Note: every value here is a machine-learned estimate of the named method's result; none was calculated or measured. Some random noise has been added.

The ML-predicted DFT-HSE06 number for the interstitial binding energy (relative to the existing neutral cluster and a distant neutral interstitial, positive if bound) of one Na atom in an interstitial position attached to the dopant-decorated vacancy P4V in diamond cubic Si is 3.1 eV.
Based on ML-predicted DFT-r2SCAN, the segregation energy (energy change on moving the dopant from inside the semiconductor to its most stable interface site) for the Y<sub>3</sub>Si<sub>5</sub>/SiGe (001) heterointerface hosting Be on a host lattice site (remark: an idealized interface) is estimated at -1.92 eV.
Evaluating the pair binding energy for neutral pair from neutral constituents (> 0 is attractive) for interstitial Ta next to interstitial Ta in InGaZnO4 (P2/m, an ordered alloy) with ML-predicted DFT-HSE06 gives -0.4 eV.
Using ML-predicted DFT-HSE06, we find that the E_bind for neutral pair from neutral constituents (energy released on pairing) for the H-vacancy pair (H(Te)–V(Te)) in ZnTe is about 1.5 eV.
